Estimated by a model fitted to DFT

[surrogate HSE06] monoclinic Ga2O3, Ba on Ga's site next to Si on O's site: association energy for Ba_Ga(-1) + Si_O(-1) → Ba_Ga–Si_O(-2) = -0.19 eV
[surrogate HSE06] 4H-SiC (P63mc), Ga-on-Si substitution as a nearest neighbour of the Cd_C substitutional defect: neutral complex dissociation energy = 1.63 eV
[ML-estimated HSE06] zinc-blende GaAs, extra C atom between lattice sites with a single Fe atom replacing Ga as its nearest neighbour: binding energy (positive if they attract) (between neutral defects) = 0.75 eV
[ML-estimated HSE06] wurtzite AlN (P63mc), one Zr atom in place of a host Al atom immediately neighbouring As on the Al sublattice: charge-neutral pair binding energy = 1 eV
[surrogate HSE06] rock-salt MgO, Be on Mg's site next to Na on Mg's site: pair binding energy (Be_Mg(0) + Na_Mg(-1) → Be_Mg–Na_Mg(-1)) = 0.28 eV
[ML-estimated HSE06] 2H-WS2, As_W substitution next to a vacancy on the tungsten site: fixed-charge binding energy (q = 0) = 0.4 eV
[ML-predicted HSE06] wurtzite GaN, Sn replacing a Ga atom beside Na at a Ga site: binding energy (positive if they attract) (Na_Ga(-1) + Sn_Ga(+1) → Na_Ga–Sn_Ga(0)) = 0.6 eV
[ML-estimated HSE06] molybdenite (MoS2) (P63/mmc), N_S substitution paired with a missing S atom: binding energy of the complex formed via N_S(0) + v_S(0) → N_S–v_S(0) = 0.51 eV
[ML-HSE06] bixbyite In2O3 (Ia-3), substitutional La on the In site in the first coordination shell of Mn occupying one In site: binding energy of the +1 complex = 0.23 eV
[estimated HSE06] InGaZnO4 (P2/m), Li_Zn substitution paired with a Be interstitial, an ordered alloy: pair binding energy at total charge +1 = 1.4 eV
[surrogate HSE06] zinc-blende CdTe, Zn-on-Cd substitution paired with a single Si atom replacing Cd at nearest-neighbour distance: binding energy (positive if they attract) (Si_Cd(0) + Zn_Cd(0) → Si_Cd–Zn_Cd(0)) = 0.12 eV
[ML-predicted HSE06 hybrid DFT] rutile titanium dioxide, complex of a Nb atom occupying a Ti lattice site and the vanadium interstitial: binding energy (positive if they attract) (Fermi level at mid-gap) = 0.03 eV
[surrogate HSE06] monoclinic HfO2, In on Hf's site next to interstitial Cr: energy gain upon In_Hf(-1) + Cr_i(+1) → In_Hf–Cr_i(0) = 0.53 eV
[surrogate HSE06] zinc-blende AlAs (F-43m), cadmium on the aluminum site paired with substitutional tantalum on the aluminum sublattice: energy gain upon Cd_Al(-1) + Ta_Al(+1) → Cd_Al–Ta_Al(0) = 0.41 eV
[estimated HSE06] antiferrodistortive SrTiO3, complex of Mg on the Ti site and substitutional Zn on the Sr sublattice: binding energy with pair and constituents neutral = 0.42 eV
[ML-HSE06] α-quartz SiO2, nearest-neighbour pair of Lu occupying one Si site and the Si_i defect: fixed-charge binding energy (q = +3) = 1.39 eV
[ML-estimated HSE06] monoclinic ZrO2, interstitial N atom next to Si occupying one Zr site: defect-pair binding energy for Si_Zr(0) + N_i(+1) → Si_Zr–N_i(+1) = 1.43 eV
[estimated HSE06] 2H-WSe2 (P63/mmc), complex of the H_i defect and Be occupying one W site at nearest-neighbour separation: E_B (neutral) = 1.81 eV
[ML-HSE06] α-Al2O3, nearest-neighbor pair of an Y_Al substitution and B in place of one Al atom: binding energy of the neutral pair = 0.43 eV
[ML-predicted HSE06] HfZrO4 (Pc), 1NN complex of one Sb atom in place of a host Zr atom with a single Ta atom replacing Zr, an ordered alloy: stabilization energy of the pair in Sb_Zr(-1) + Ta_Zr(-3) → Sb_Zr–Ta_Zr(-4) = -0.11 eV
[estimated HSE06] Si-I, interstitial C next to interstitial Si: defect-pair binding energy for C_i(0) + Si_i(0) → C_i–Si_i(0) = 3.27 eV
[ML-HSE06] wurtzite ZnO (P63mc), Al at a Zn site paired with a N atom occupying an O site: fixed-charge binding energy (q = 0) = 0.85 eV
[ML-estimated HSE06] rhombohedral LaAlO3, complex of iron at a lanthanum site and interstitial nickel: binding energy at E_F = mid-gap = 1.52 eV
[estimated HSE06] A-type La2O3, C at an O site paired with a F atom at an interstitial site: complex binding energy with E_F at the conduction band's bottom = -0.03 eV
[surrogate HSE06] cubic Y2O3 (Ia-3), complex of a C_O substitution and a vacant oxygen site: Fermi-level-dependent binding energy at mid-gap = 0.5 eV
[ML-HSE06] rutile GeO2, nearest-neighbor pair of a K interstitial and a missing O atom: neutral binding energy = 0.69 eV
[ML-predicted HSE06] cubic BAs (F-43m), Ta at a site normally held by B adjacent to Si at a site normally held by B: binding energy (positive if they attract) (Si_B(+1) + Ta_B(0) + e⁻ → Si_B–Ta_B(0)) = 0.17 eV
[estimated HSE06] β-Si3N4 (P63/m), sulfur at a nitrogen site paired with silicon replacing a nitrogen atom: binding energy (positive if they attract) (S_N(+1) + Si_N(-1) → S_N–Si_N(0)) = 0.87 eV
[surrogate HSE06] diamond (C), Ag_C substitutional defect adjacent to Mg occupying one C site: defect-pair binding energy for Ag_C(-1) + Mg_C(-2) → Ag_C–Mg_C(-3) = 3.8 eV
[ML-estimated HSE06] alpha-Ge, N-on-Ge substitution as a nearest neighbour of P occupying one Ge site: binding energy associated with N_Ge(-1) + P_Ge(+1) → N_Ge–P_Ge(0) = 1.1 eV
[ML-predicted HSE06] h-BN, Fe at a site normally held by B with a single Al atom replacing B as its nearest neighbour: Fermi-level-dependent binding energy at mid-gap = 0.22 eV
[ML-predicted HSE06] zinc-blende ZnS (F-43m), In on Zn's site next to interstitial Cl: fixed-charge binding energy (q = +1) = 0.17 eV